Rough figures, taken from calculations and perturbed at random

Within approximate HSE06, a complex of Hf at a Ga site and a missing O atom in β-Ga2O3 (remark: at or just beyond a band edge in HSE06) is found to have a thermodynamic charge transition level (+1/0) from the valence band of 4.44 eV.
A single B atom replacing Si paired with N on the O sublattice at nearest-neighbour distance in HfSiO4 in I41/amd was studied in approximate HSE06, where its (-1/-2) level measured from the valence band maximum equals 3.47 eV.
A vacant S site in the first coordination shell of the H_i defect in bulk 2H-MoS2 was studied in approximate HSE06, where its +1/0 level relative to the VBM equals 0.38 eV.
A single Ga atom replacing Si paired with a single Mg atom replacing Si at nearest-neighbour distance in 4H-SiC was studied in approximate HSE06, where its energy of the 0/-1 transition above the valence band top equals 0.39 eV.
A nearest-neighbor pair of an oxygen vacancy and a vacancy on the oxygen site in monoclinic HfO2 in P21/c was studied in approximate HSE06, where its location of ε(+3/+2) above the valence band edge equals 2.92 eV.
A nearest-neighbor pair of a S vacancy and a S vacancy in bulk 2H-WS2 was studied in approximate HSE06, where its thermodynamic charge transition level (0/-1) from the valence band equals 1.03 eV.
Within approximate HSE06, nitrogen replacing an oxygen atom in Cu2O in Pn-3m is found to have a ε(0/-1) above the valence band maximum of 1.09 eV.
Within approximate HSE06, a nearest-neighbor pair of a Ga_Mg substitution and Al on the Mg site in rock-salt MgO is found to have a (+2/0) level measured from the valence band maximum of 4.92 eV.
Magnesium at a zirconium site next to an extra, interstitial hydrogen atom in monoclinic ZrO2 was studied in approximate HSE06, where its transition level above valence band (-1/-3) equals 4.85 eV.